These calculated values have been blurred a little, so none is exact

Formula; Symmetry; Case; Theory; (-1/+2) charge transition level above the VBM [eV]
monoclinic HfO2; P21/c; Ba on Hf's site next to N on O's site; approximate HSE06; 2.02